Surrogate-model predictions

{"compound": "cubic In2O3", "system": "one Fe atom in place of a host In atom immediately neighbouring a single F interstitial", "method": "ML-predicted HSE06", "complex binding energy, Fe_In(0) + F_i(0) → Fe_In–F_i(0) [eV]": 0.29}